Estimated by a model fitted to DFT

Q: What does surrogate r2SCAN+rVV10 give for the HfSi(111)/TiAl(101) interface (remark: this method has passed no lab check, and failed one on pairs that react)?
A: The work of separation (WoS) is 3.08 J/m².